Predictions of a model fitted to DFT for real and hypothetical materials.

At the ML-r2SCAN+rVV10 level, MnZrTe4 [P2/m, No. 10] shows a modulus of rigidity (G) of 14.1 GPa. At the ML-HSE06 level, a neutral Hg vacancy in RbHg2AlSe4 [I222, No. 23] (mercury-rich environment) shows a formation energy E_f of 1.81 eV. According to ML-r2SCAN+rVV10 with HSE06 band edges, the cubic InP(110)/tetragonal ZnP2(001) interface has a hole barrier from InP into ZnP2 of 0.13 eV. At the ML model of a dielectric-dependent hybrid+SOC level, Ca0.5Ba0.5TiO3/Ag0.5K0.5TaO3 on a (001) SrTiO3 substrate (remark: this method failed a lab check) shows a hole barrier from Ba0.5Ca0.5TiO3 into K0.5Ag0.5TaO3 of -0.03 eV.